Machine-learning estimates for real and hypothetical materials.

ReSi on CdSe(0001)
functional: ML-r2SCAN with HSE06 band edges
remark: this method failed a lab check
electron barrier: -0.19 eV